These calculated values have been blurred a little, so none is exact

| compound | symmetry | case | method | ε(+1/0) above the valence band maximum [eV] |
|---|---|---|---|---|
| monoclinic HfO2 | P21/c | Nb on Hf's site next to a vacancy of O | approximate HSE06 | 3.65 |